{"compound": "cubic ordered Na2Si0.5Ge0.5H6", "space_group": "#225", "system": "interstitial Na (Na(i))", "method": "ML-r2SCAN with HSE06 band edges", "remark": "further charges may be stable", "donor level (+/0) above Ev [eV]": 2.89}
{"compound": "melt-quenched amorphous Al2O3-Sc2O3-SiO2 (molar ratio 36.2:21.3:42.5)", "method": "an ML model of a learned potential", "mass density [g/cm3]": 2.93}